Surrogate-model predictions

ML-r²SCAN+rVV10 predicts that the Ti5Te4(100)/Sb(0001) interface has a work of separation of 0.27 J/m².

ML-r²SCAN+rVV10 gives the ScB2(10-11)/Pd(100) interface a work of separation of 4.05 J/m².

ML-r²SCAN+rVV10 gives the MoP2(111)/fcc Co(110) interface a work of separation of 3.57 J/m².

ML-r²SCAN+rVV10 predicts that the InGaSb2(100) [zincblende (110)]/GaSb(110) interface has a work of separation of 1.3 J/m².

ML-r²SCAN+rVV10 predicts that the Ti5Al2C3(0001)/ZrW2(110) interface has a work of separation of 4.32 J/m².

ML-r²SCAN+rVV10 predicts that the YB2(10-11)/ZrSi2(001) interface has a work of separation of 2.06 J/m².

ML-r²SCAN+rVV10 predicts that the MgBr2(0001)/BaF2(111) interface has a work of separation of 0.21 J/m².

ML-r²SCAN+rVV10 gives Nb(110) in contact with α-cristobalite-type SiO2(101) (remark: this method failed a lab check: a work of adhesion's change between two substrates) a work of separation of 0.7 J/m².

ML-r²SCAN+rVV10 predicts that Pca21 PtGeSe(010) on P4/nmm PrOBr(001) has a work of separation of 0.48 J/m².

ML-r²SCAN+rVV10 gives Pm-3m ZrRh3(111) on P-3m1 SnS2(0001) (remark: this method failed a lab check: work of separation) a work of separation of 2.16 J/m².

ML-r²SCAN+rVV10 predicts that the CuSbS2(001)/Cu2HgSiS4(010) interface has a work of separation of 0.68 J/m².

ML-r²SCAN+rVV10 gives the CaGeN2(110)/Ca2Si(001) interface a work of separation of 1.35 J/m².

ML-r²SCAN+rVV10 gives the K2SO4(001)/SrTa2O6(100) interface a work of separation of 0.84 J/m².

ML-r²SCAN+rVV10 predicts that the Ag(100)/Nb3B4(001) interface has a work of separation of 2.71 J/m².

ML-r²SCAN+rVV10 gives Fd-3m NdPt2(110) on R-3m RbDyO2(10-14) (remark: this method failed a lab check: work of separation) a work of separation of 1.38 J/m².

ML-r²SCAN+rVV10 gives P6/mmm CoSn(0001) on Fm-3m PtIn2(111) a work of separation of 2.1 J/m².

ML-r²SCAN+rVV10 predicts that the RuAl(100)/FeAl3Si2(110) interface has a work of separation of 5.47 J/m².

ML-r²SCAN+rVV10 predicts that the hexagonal C(0001)/Pm(0001) interface has a work of separation of 0.49 J/m².

ML-r²SCAN+rVV10 predicts that the TaNi2(001)/Sr4P2O(110) interface (remark: this method failed a lab check: work of separation) has a work of separation of 1.46 J/m².

ML-r²SCAN+rVV10 predicts that the Ge(110)/CuInSe2(110) interface has a work of separation of 1.55 J/m².

ML-r²SCAN+rVV10 gives the hexagonal Co(0001)/Na3As(10-10) interface (remark: this method failed a lab check: work of separation) a work of separation of 1.09 J/m².

ML-r²SCAN+rVV10 gives the Ca(100)/Mo2B(211) interface a work of separation of 2.31 J/m².

ML-r²SCAN+rVV10 gives the Pa(110)/IrSi(010) interface a work of separation of 4.87 J/m².

ML-r²SCAN+rVV10 predicts that Pd(111) in contact with Zr-ended Zr2SnC(0001) (remark: this method has passed no lab check, and failed one on pairs that react) has a work of separation of 5.25 J/m².